Ru2GaS [Pmn21]
functional: ML-HSE06 hybrid DFT
estimated band gap: 0.00 eV

ordered Cd0.5Zn0.5Pb [P2_1/c]
functional: ML-HSE06 hybrid DFT
estimated band gap: 0.00 eV

Gd4YIn4N10 [I4/mmm]
functional: ML-HSE06 hybrid DFT
estimated band gap: 0.00 eV

KNaZn2Br6 [Cm]
functional: ML-HSE06 hybrid DFT
estimated band gap: 4.67 eV

TlCeBr4 [Pnna]
functional: ML-HSE06 hybrid DFT
estimated band gap: 4.06 eV

Th(TeO3)2 [P21/c]
functional: ML-HSE06 hybrid DFT
estimated band gap: 5.01 eV

UO2(HSO4)2 [P2_1/c]
functional: ML-HSE06 hybrid DFT
estimated band gap: 4.46 eV

SrLa2H8 [Immm]
functional: ML-HSE06 hybrid DFT
estimated band gap: 2.08 eV

ZrTi4WO13 [C2/m]
functional: ML-HSE06 hybrid DFT
estimated band gap: 3.34 eV

NaCeNiSe3 [Cmcm]
functional: ML-HSE06 hybrid DFT
estimated band gap: 1.02 eV

NaPu3Br8 [Pmmm]
functional: ML-HSE06 hybrid DFT
estimated band gap: 0.36 eV

Cd6SiSn5As10P2 [P-1]
functional: ML-DD-RSH-CAM with spin-orbit coupling
estimated band gap: 0.59 eV

Na3Ga3Sb4 [I-43d]
functional: ML-DD-r2SCANH with spin-orbit coupling
estimated band gap: 0.48 eV

Fr3SO4F [P-43m]
functional: ML-HSE06 hybrid DFT
estimated band gap: 5.60 eV

Zn2GaSi2N5 [C222_1]
functional: ML-HSE06 hybrid DFT
estimated band gap: 4.20 eV

Cu8Zn4TcSi3As8Se8 [C2]
functional: ML-HSE06 hybrid DFT
estimated band gap: 0.12 eV

MgGeF6 [R-3m]
functional: ML-GW (G₀W₀@r2SCAN)
estimated band gap: 10.92 eV

(NS2)(AsF6) [C2/m]
functional: ML-HSE06 hybrid DFT
estimated band gap: 3.60 eV

CaSnO3 [Pm-3m]
functional: ML-HSE06 hybrid DFT
estimated band gap: 3.42 eV

La2H3Cl3 [Cm]
functional: ML-HSE06 hybrid DFT
estimated band gap: 4.15 eV

TbInF4 [Pmc2_1]
functional: ML-HSE06 hybrid DFT
remark: 4f levels left out
estimated band gap: 3.09 eV

Y2PdTi3Si4 [P-4m2]
functional: ML-HSE06 hybrid DFT
estimated band gap: 0.00 eV

K2CaThO4 [P2/m]
functional: ML-HSE06 hybrid DFT
estimated band gap: 5.04 eV

K3NaHf2O6 [C2/m]
functional: ML-HSE06 hybrid DFT
estimated band gap: 6.03 eV

Li2CuSiTe4 [Pc]
functional: ML-HSE06 hybrid DFT
estimated band gap: 0.03 eV

CsHfReN4 [R-3m]
functional: ML-HSE06 hybrid DFT
estimated band gap: 2.78 eV

LaBi2O4Br [P4/mmm]
functional: ML-HSE06 hybrid DFT
estimated band gap: 2.15 eV

FrFeH5As3O12 [Cc]
functional: ML-HSE06 hybrid DFT
estimated band gap: 4.19 eV

RbC4O2N2H3S [C2/m]
functional: ML-HSE06 hybrid DFT
estimated band gap: 3.80 eV

Li5Ti7O16 [Pnnm]
functional: ML-HSE06 hybrid DFT
estimated band gap: 0.42 eV

Ca2NdCu2TaO8 [P4/mmm]
functional: ML-HSE06 hybrid DFT
remark: 4f levels left out
estimated band gap: 2.47 eV

Mg8Cd3OsS12 [P1]
functional: ML-HSE06 hybrid DFT
estimated band gap: 1.92 eV